Q: What does ML-r2SCAN+rVV10 with HSE06 band edges give for tetragonal MnPd (101) on a tetragonal HfO₂ (001) substrate (remark: this method failed a lab check)?
A: The barrier height Φ_Bn is 1.78 eV.

Q: What does ML-r2SCAN give for trigonal Zn₁₈O₁₇(O₂) [P3̄m1] (temperature: 300)?
A: The isotope-pure κ_ph at T = 300 K, averaged over directions (BTE, r2SCAN) is 6.9 W/m·K.

Q: What does ML-r2SCAN give for orthorhombic CeMnFeB₆ [Pmmm]?
A: The B_0 is 208 GPa.

Task: estimate the ML-r2SCAN result for a film of W₃Ga on a-HfO₂ (remark: a learned potential made the glass).
Answer: unrelaxed W_sep 1.54 J m-2